Predictions of a model fitted to DFT for real and hypothetical materials (not calculations).

According to ML-r2SCAN meta-GGA, CoNbO4 (space group I4_1md, no. 109) has a Fröhlich coupling constant α for electrons of 2.85.

According to ML-r2SCAN+rVV10 and r2SCAN, Cs3OI (space group P6_3/mmc, no. 194) has a Fröhlich coupling constant α for electrons of 2.81.

At the ML-r2SCAN meta-GGA level, Nd3UO6Br3 (space group P6_3/m, no. 176) shows a Fröhlich coupling constant α for electrons of 6.6.

According to ML-r2SCAN meta-GGA, Sr2ZnGe2O7 melilite has a Fröhlich coupling constant α for electrons of 2.43.

At the ML-r2SCAN meta-GGA level, Ga3AsS3 (space group Cm, no. 8) shows a Fröhlich coupling constant α for electrons of 0.50.

According to ML-r2SCAN+rVV10 and r2SCAN, ThSnF6 (space group P-42_1c, no. 114) has a Fröhlich coupling constant α for electrons of 8.4.

At the ML-r2SCAN meta-GGA level, BeZnHf2As4 (space group Iba2) shows a Fröhlich coupling constant α for electrons of 0.361.

At the ML-r2SCAN meta-GGA level, Li8PbO6 (space group R-3) shows a Fröhlich coupling constant α for electrons of 2.49.

At the ML-r2SCAN+rVV10 and r2SCAN level, BaY2Se4 (space group Pnma) shows a Fröhlich coupling constant α for electrons of 1.52.

At the ML-r2SCAN meta-GGA level, Sr2Ga6TeS10 (space group I4_1md, no. 109) shows a Fröhlich coupling constant α for electrons of 1.70.

According to ML-r2SCAN meta-GGA, Ca3Cr2O7 (space group Cmc2_1, no. 36) has a Fröhlich coupling constant α for electrons of 5.0.

According to ML-r2SCAN+rVV10 and r2SCAN, K2LiTiAs2 (space group P1, no. 1) has a Fröhlich coupling constant α for electrons of 2.03.

At the ML-r2SCAN meta-GGA level, MgZn3Se4 (space group P-43m) shows a Fröhlich coupling constant α for electrons of 0.47.

At the ML-r2SCAN+rVV10 and r2SCAN level, Ba6Ca9Sb3As2N5 (space group P2_1/m, no. 11) shows a Fröhlich coupling constant α for electrons of 1.33.

According to ML-r2SCAN+rVV10 and r2SCAN, LaBiSe3 (space group Pnma, no. 62) has a Fröhlich coupling constant α for electrons of 1.30.

At the ML-r2SCAN meta-GGA level, Y2WO6 (space group P3c1, no. 158) shows a Fröhlich coupling constant α for electrons of 4.9.